Surrogate-model predictions for known or invented materials

| crystal | space group | functional | result |
|---|---|---|---|
| ZnGaSiSbP2 | P-1, #2 | ML-r2SCAN | ZPVE 43 meV/atom |
| CaCu3Si2Ta2O12 | R3m | ML-r2SCAN | modulus of the electron spin polarization P(E_F) 100 % |
| TeIrInAl | F-43m, #216 | ML-r2SCAN | absorption cross section per particle volume (C_abs/V) for a small sphere immersed in water, 700 to 1350 nm 8.6 μm²/μm³ |
| TcZr2InB | P4/mmm, #123 | ML-r2SCAN | second-order elastic constant C33 325 GPa |